SnO monolayer contacted by ZrSiTe by ML-r2SCAN+rVV10 with HSE06 band edges (remark: this method failed a lab check) → Schottky barrier to the conduction band 2.22 eV
Zn2Ge2As3P (space group No. 5), substitutional silicon on the phosphorus site (Si_P) by ML-r2SCAN with HSE06 band edges (remark: further charges may be stable) → (0/-) thermodynamic transition level above the valence band edge 0.04 eV
BaPd2Si2 (space group No. 139) by ML-r²SCAN → bulk modulus 65 GPa
Hf (space group No. 194), dilute Ba dopant by ML-r²SCAN → solution energy referenced to the solute's elemental chemical potential 3.07 eV
Nd0.5Si0.5O0.7N0.7 deposited on 4H-SiC by ML-r2SCAN with hybrid band edges (remark: a learned potential made the glass; this method failed a lab check; 4f levels left out) → ΔEc (Nd0.5Si0.5O0.7N0.7 relative to 4H-SiC) 0.80 eV
Ta4TlTe2 (space group No. 166) by ML-r²SCAN → estimated bandgap energy 0.00 eV
Na2CaP5 (space group P1), (001) surface, from the bulk band edges by ML-r2SCAN+rVV10 → E_vac − E_VBM 3.17 eV
Rb16Bi2Te3Se9 (space group No. 121) by ML-r2SCAN+rVV10 → ΔEf -1.13 eV atom⁻¹
CrPTe (space group P213), F on Te's site by ML-HSE (remark: further charges may be stable) → (+/0) thermodynamic transition level above the valence band edge 0.65 eV
amorphous SiO2/HfO2 with an oxide layer of 50% La and 50% Sc, at 3.6×10¹⁴ cations/cm² by ML-r²SCAN (remark: a learned potential made the glass; this method failed a lab check; the HfO2 is largely crystalline) → ΔVth -0.418 V
BaDyAgSe3 (space group P21/m), (10-1) surface, from the bulk band edges by ML-r2SCAN+rVV10 (remark: 4f levels left out) → E_vac − E_VBM 3.48 eV
ScNb2Sb2 (space group No. 71), neutral vacant antimony site (Va_Sb), Sb-rich growth conditions by ML-r²SCAN → E_f 3.55 eV
P-3m1 MgAl2C2(0001) on P2/c YTaO4(001) by ML-r2SCAN+rVV10 with HSE06 band edges → barrier height for holes going from MgAl2C2 to YTaO4 4.18 eV
NiIrCl5 (0001) surface (space group No. 147), from the bulk band edges by ML-r2SCAN+rVV10 → E_vac − E_VBM 6.86 eV
tetragonal Nb5Se4(110)/cubic CdSe(110), lattice match 3 by ML-r2SCAN+rVV10 with HSE06 band edges (remark: this method failed a lab check) → Schottky barrier to the conduction band -0.12 eV
tetragonal Ba4As2O(001)/cubic SrTiO3(100) junction by ML-r2SCAN+rVV10 with HSE06 band edges → barrier height for holes going from Ba4As2O to SrTiO3 3.01 eV
Pd3Cu gate on ZrO2, interfacial oxygen 7 nm⁻² by ML-r²SCAN (remark: a learned potential made the glass) → unrelaxed work of adhesion 2.18 J m-2
Ti4LaIn (space group No. 12) by ML-r²SCAN → plasma frequency 1.97 eV
ScSiBO5 (space group No. 144) by ML-r²SCAN → isotopically pure average lattice thermal conductivity at 300 K (r2SCAN, BTE) 5.3 W/mK
CaZn5Be4S10 (space group No. 26) by ML-r²SCAN → bulk modulus 79 GPa
Ti5Nb10V3Rh18 (space group No. 224) by ML-r²SCAN → bulk modulus 221 GPa
TiBeSi (space group P63/mmc) by ML-r²SCAN → estimated bandgap energy 0.00 eV
amorphous SiO2/HfO2 stack with an oxide layer whose cations are 75% lithium and 25% tellurium by ML-r²SCAN (remark: a learned potential made the glass; this method failed a lab check; the HfO2 is largely crystalline) → ΔVth -0.940 V
Ca8BiSbAu6 (space group No. 139), paired Au-on-Ca and Ca-on-Au antisites, charge: 0 by ML-r²SCAN → antisite pair formation energy (nearby sites) 2.01 eV